Output of a DFT surrogate for known or invented materials (not simulated directly)

ML-r2SCAN run on AgRh2Ta5 (I4/mcm) finished: interband imaginary permittivity ε″ at 5 eV = 11.8
ML-r2SCAN run on IrMgCr2 (P4/mmm) finished: CIELAB lightness = 78.1